Estimates, from a fitted model

# ML-estimated Young's modulus [gigapascals]; ML-estimated bulk modulus [GPa]; ML-estimated thermal conductivity [W/mK]
SrCa4Cu2N4 97 76 2.89
Hf-Ir-Sn compound Hf1.94Ir2Sn1.06 202 191 12.8
MgP12 65 36.6 4.63
Ir-Fe compound IrFe2 222 199 42.5
FeI6MoO25 53 36.8 2.53
TiB1.9109Ir0.0591 (P6/mmm) 566 250 81
In2Ga 30.9 46.2 58
Ga2Mo 200 148 14.8
Zr0.05Hf0.95N0.94 (zirconium hafnium nitride) 410 262 54
V2FeB2 (vanadium iron boride) (Cmmm) 413 247 33.6
LuBi4Se5O4 65 68 0.98
Hf-Ni-Al compound Hf2.33Ni2Al0.67 148 146 13.4
H4BC5N4 15.2 11.6 2.80
Zr0.65Sn2.35Ni2 147 124 18.6
Mn-Ti compound MnTi (Pm-3m) 152 130 24.1
KGdO2 (potassium gadolinium oxide) 121 80 4.79
La6Ag2MoO13 (lanthanum silver molybdenum oxide) 123 112 1.38
Nb-Al compound NbAl2 231 141 25.7
Ta-Mn compound Ta0.3Mn2.7 208 137 8.0
Nb-Cu compound Nb1.09Cu1.91 184 166 52
Hf-Mn-Li compound Hf3MnLi 114 91 8.6
HfInSb (hafnium indium antimonide) 111 88 13.4
Rb0.29Cs1.71PdC2 (rubidium cesium palladium carbide) 31.8 28.8 1.76
Mn0.46Ru0.54CO3 118 112 4.99